At the ML-r2SCAN+rVV10 level, Mo (110)/Ni₂Si (210) (remark: this method failed a lab check) shows a work of separation of 4.6 J/m². According to ML-HSE06 with spin–orbit coupling, the junction between InSb₀.₁₂₅As₀.₈₇₅ and Al₀.₂₅In₀.₇₅P on In₀.₃₇₅Al₀.₆₂₅As(001) (remark: this method failed a lab check) has an electron barrier from the first layer into the second of 0.8 eV. According to ML-r²SCAN, a-S₀.₄₆Ta₀.₃₄Al₀.₁₁Se₀.₀₉ (remark: a learned potential made the glass) has a static dielectric constant of 16. At the ML-r²SCAN level, a PbY gate electrode on SiO₂ (remark: a learned potential made the glass) shows a unrelaxed work of separation of 1.1 J/m². According to an ML model of a dielectric-dependent hybrid with spin–orbit coupling, the junction between PbTi₀.₇₅Zr₀.₂₅O₃ and SrZrO₃ on GdScO₃(001) (remark: this method failed a lab check) has an electron barrier from the first layer into the second of 2.0 eV. According to ML-HSE, Li₂LaGaO₄ (No. 7) has an electronic permittivity of 3.4. According to ML-r2SCAN with HSE06's shift, a-GeTiZrSiOx (Ge:Ti:Zr:Si = 60:22:15:3) (remark: a learned potential made the glass; this method failed a lab check) has a predicted Tauc gap of 4.7 eV. According to an ML model of a dielectric-dependent hybrid with spin–orbit coupling, LaInO3/SrZr0.25Ti0.75O3 on Ba0.5Pb0.5Zr0.25Sn0.75O3(001) (remark: this method failed a lab check) has an electron barrier from the first layer into the second of -1.3 eV. According to ML-r2SCAN+rVV10 with HSE06 band edges, hexagonal Tc (0001)/cubic GaSb (100) (remark: this method failed a lab check) has an electron barrier of 0.6 eV. At the ML-r2SCAN+rVV10 level, a-Al₀.₇₆Pb₀.₁₃Zr₀.₁₁Ox (remark: a learned potential made the glass) shows a formation energy of -3.1 eV/atom. According to ML-HSE, In₄CoIr₃S₁₂ (No. 2) has a predicted band gap of 1.4 eV. At the ML-r²SCAN level, PdGa on top of AlGaAs₂ (001) shows an interface energy of 1.0 J/m².